ML estimates for possibly hypothetical materials (not first-principles results).

Task: estimate the ML-r2SCAN result for the In/AlSb (001) metal-semiconductor junction.
Answer: γ_int 0.3 J/m2

Q: What does ML-r2SCAN give for a Nb2Fe2GeGa(010) slab in Pmc2_1, No. 26?
A: The E_surf is 2.1 J/m2.

Q: What does ML-r²SCAN+rVV10 give for RbTbCdTe3 in Cmcm, No. 63 (remark: 4f levels left out)?
A: The estimated bandgap is 1.8 eV.

Q: What does ML-r2SCAN give for a SrGa2PdAu(10-11) slab in P-6m2, No. 187?
A: The workfunction is 3.4 eV.